Wherever a method is named below, the value is a machine-learned estimate of what it would give, not a calculation or measurement. Some random noise has been added.

For an interstitial Nb atom and N substituting for O side by side in InGaZnO4 (P2/m), estimated HSE06 gives the pair binding energy (energy of the isolated neutral defects minus that of the neutral pair) as about 3.84 eV.
With estimated HSE06, the defect binding energy (pair and separate parts all uncharged, positive means bound) for a pair of adjacent defects in zinc-blende GaAs comprising Ag at an interstitial site and the S-on-As substitution is 0.1 eV.
The binding energy (separated minus paired, all defects neutral) obtained with estimated HSE06 for the nearest-neighbour configuration of one P atom in place of a host Al atom and Ti at a site normally held by Al in zinc-blende AlAs is 1.1 eV.
At the estimated HSE06 level, the pair binding strength (energy by which the neutral pair lies below its separate neutral constituents) for the Ta interstitial and a single Zn atom replacing Sc side by side in bixbyite Sc2O3 is 5.45 eV.
Modelling a single Cr adatom adjacent to the Au-on-Te substitution in monolayer MoTe2 with estimated HSE06, one finds that the binding energy (cost of moving the two defects far apart, all species neutral) is about 1.2 eV.
This section concerns a single S atom replacing O directly beside Mn substituting for Ga in InGaZnO4, whose neutral binding energy (referenced to the two isolated neutral defects, positive if pairing is favoured) in estimated HSE06 is 0.5 eV.
Next is the Cr_W substitutional defect with an empty S lattice site as its nearest neighbour in monolayer WS2, where estimated HSE06 puts the defect binding energy (pair and separate parts all uncharged, positive means bound) at about 0.7 eV.
For a system consisting of a defect pair in wurtzite ZnO with substitutional Se on the O site next to Au substituting for Zn, the estimated HSE06 neutral-pair binding energy is 0.97 eV.
The estimated HSE06 prediction for the pair binding energy (neutral charge states, negative if unbound) of the first-neighbour pair formed by interstitial N and P substituting for Ca in fluorite CaF2 is 6.0 eV.
For a pair of adjacent defects in GaAs (F-43m) comprising an interstitial F atom and Ge on the Ga sublattice, the pair binding energy (neutral charge states, negative if unbound) expected from estimated HSE06 is 1.62 eV.
Based on estimated HSE06, the binding energy (cost of moving the two defects far apart, all species neutral) for Cu occupying one Zn site directly beside substitutional Sc on the Zn site in zinc-blende ZnTe is estimated at 2.23 eV.
The estimated HSE06 number for the neutral-state binding energy of an extra Ru atom between lattice sites in the first coordination shell of Ni on the Y sublattice in bixbyite Y2O3 is about 2.42 eV.
What does estimated HSE06 give for the pair binding strength (energy by which the neutral pair lies below its separate neutral constituents) of an extra Zr atom between lattice sites adjacent to Zr on the In sublattice in In2O3 (Ia-3)? -1.3 eV.
For the neutral complex binding energy for the first-neighbour pair formed by a single P atom replacing O and an empty O lattice site in zircon, ZrSiO4, the estimated HSE06 value is about 3.5 eV.
If you need the pair dissociation energy (energy needed to split the neutral pair into isolated neutral defects) for a complex of an extra Li atom between lattice sites and substitutional Ni on the Zn site at nearest-neighbour separation in ZnTe (F-43m), estimated HSE06 gives 1.1 eV.
Q: What is the estimated HSE06 pair binding energy for interstitial Ti in the first coordination shell of the Ge-on-In substitution in crystalline InGaZnO4, with Ga and Zn ordered in rows (remark: all defects neutral)? A: about 1.01 eV.
